tetragonal Ca₇Be₁₄Ir₇Rh₂₃ [P-42m, #111], (110) slab; ML-r2SCAN meta-GGA; surface energy 1.8 J/m2
monolayer GaSe on VTe2; ML-r2SCAN+rVV10; unrelaxed work of separation 0.3 J/m²